Estimates from a network trained on simulations for materials that may not exist (not calculations).

Within ML-r²SCAN+rVV10, P63/mmc Ti2AlC(0001) on I4/mcm Ta2Ni(101) (remark: this method failed a lab check) is found to have an interfacial work of separation of 4.75 J m-2.

the lithium fluoride (100)/tristrontium silicate (101) interface was studied in ML-r²SCAN+rVV10 (remark: this method failed a lab check), where its interfacial work of separation equals 0.71 J m-2.

the aluminum nitride (10-10)/cadmium bromide (0001) interface was studied in ML-r²SCAN+rVV10 (remark: this method failed a lab check), where its interfacial work of separation equals 0.31 J m-2.

Within ML-r²SCAN+rVV10, the vanadium dihydride (110)/strontium selenide (100) interface (remark: this method failed a lab check) is found to have an interfacial work of separation of 0.84 J m-2.

Pnma YCuS2(100) on P-4m2 AlInAs2(100) [zincblende (110)] was studied in ML-r²SCAN+rVV10 (remark: this method failed a lab check), where its interfacial work of separation equals 0.67 J m-2.

the 6H silicon carbide (0001)B/magnesium antimonide (10-11) interface was studied in ML-r²SCAN+rVV10 (remark: this method failed a lab check), where its interfacial work of separation equals 2.00 J m-2.

Within ML-r²SCAN+rVV10, the barium indate (100)/copper aluminum diselenide (101) interface (remark: this method failed a lab check) is found to have an interfacial work of separation of 1.99 J m-2.

the cobalt(II) fluoride (100)/tetragonal barium titanate (110) interface was studied in ML-r²SCAN+rVV10 (remark: this method failed a lab check), where its interfacial work of separation equals 1.67 J m-2.